{"compound": "rhombohedral Zr", "space_group": "R-3m", "system": "isolated La solute atom", "method": "ML-r2SCAN+rVV10", "enthalpy of solution from the pure element [eV]": 0.70}
{"compound": "SmRuS3", "space_group": "Pnma", "system": "(001) surface", "method": "ML-r2SCAN+rVV10", "remark": "4f levels left out", "valence band maximum below the vacuum level [eV]": 5.28}
{"compound": "amorphous Sb26Ca25Si7Se42", "method": "ML-HSE06 hybrid DFT", "remark": "a learned potential made the glass", "predicted band gap (tail states excluded) [eV]": 2.20}
{"compound": "monoclinic CeHfN2Te", "space_group": "P2_1/m", "method": "ML-r2SCAN meta-GGA", "hole effective mass [m_e]": 0.68}